Rough figures, taken from calculations and perturbed at random

monoclinic HfO2 [P21/c], In_Hf-Si_Hf complex
functional: approximate HSE06
neutral-state association energy: 1 eV

4H-SiC, F on the C sublattice and one N atom in an interstitial position side by side
functional: approximate HSE06
remark: F_C–N_i(+2) can rearrange into a lower defect; F_C–N_i can rearrange into a lower defect; N_i can rearrange into a lower defect
stabilization energy of the pair in F_C(+2) + N_i(0) → F_C–N_i(+2): 3.06 eV